Approximate values from a learned model (not simulated directly):

barium magnesium carbonate (R-3) by ML-r2SCAN → static dielectric constant 9.6
amorphous (In2O3)0.709(MgO)0.291 by ML-r2SCAN+rVV10 (remark: a learned potential made the glass) → mass density (ρ) 6.43 g/cm³
dimagnesium germanide (P-1) by ML-HSE06 → estimated bandgap energy 0.07 eV
SnRe2Sr4O13 (C2/m) by ML-r2SCAN, quasi-harmonic to first order → mean linear thermal expansion coefficient at 300 K from r2SCAN 9.8 ppm/°C
WBaTeO5F2 (P21/c), hydrogen at an interstitial site by ML-HSE06 (remark: further charges may be stable) → (0/+) level relative to the valence band maximum 3.34 eV
GeNbOI2Cl2F (P1) by ML-r2SCAN → me* 2.71 mₑ
amorphous Si0.67Y0.33O0.92N0.61 by ML-HSE06 (remark: a learned potential made the glass) → estimated bandgap energy with band tails included 4.42 eV
AuAgY2 (P21/m) by ML-r2SCAN → ħω_p 3.25 eV
Ir(001)/LaAlO3(11−20) (rhombohedral perovskite type) stack by ML-r2SCAN+rVV10 with HSE06 band edges → n-type SBH 2.15 eV
CdV2Cs2Cl3F6 (C2) by ML-r2SCAN+U+rVV10 → hole effective mass 22.4 mₑ
double perovskite TaLa2NaO6 by ML-r2SCAN → ε∞ 4.19
Th5CN (P21) by ML-r2SCAN → estimated bandgap energy 0.00 eV